Properties predicted by machine learning for known or invented materials

With ML-hybrid DFT (HSE06), we obtain for a missing sulfur atom (v(S)) in W9S17 (C2/m, #12) (remark: further charges may be stable) a (0/-1) charge transition level above the VBM of 1.06 eV. Calculations on a missing copper atom (v(Cu)) in chalcopyrite CuBTe2 with ML-hybrid DFT (HSE06) (remark: further charges may be stable) yield a (0/-1) charge transition level above the VBM of 0.03 eV. With ML-hybrid DFT (HSE06), we obtain for a nitrogen interstitial (N(i)) in LaMg2VN4 (P3121, #152) (remark: further charges may be stable) a (0/-1) charge transition level above the VBM of 1.91 eV. With ML-hybrid DFT (HSE06), we obtain for Fe on Dy's site in Dy2ZnS4 (Pnma) (remark: further charges may be stable; 4f levels left out) a (0/-1) charge transition level above the VBM of 1.24 eV. With ML-DD-RSH-CAM, we obtain for a missing hydrogen atom (v(H)) in Pb2PtH6 (Fm-3m, #225) (remark: further charges may be stable) a (0/-1) charge transition level above the VBM of 1.45 eV. With ML-DD-RSH-CAM, we obtain for aluminum substituting for silicon (Al(Si)) in SiSeS (C2/m, #12) (remark: further charges may be stable) a (0/-1) charge transition level above the VBM of 1.16 eV. Calculations on sodium substituting for barium (Na(Ba)) in barium oxide (BaO) (P63/mmc, #194) with ML-r²SCAN with HSE06 band edges (remark: further charges may be stable) yield a (0/-1) charge transition level above the VBM of 0.49 eV. Calculations on a missing oxygen atom (v(O)) in Ba2GaNbO6 (I4/m, #87) with ML-r²SCAN with HSE06 band edges (remark: further charges may be stable) yield a (0/-1) charge transition level above the VBM of 3.99 eV.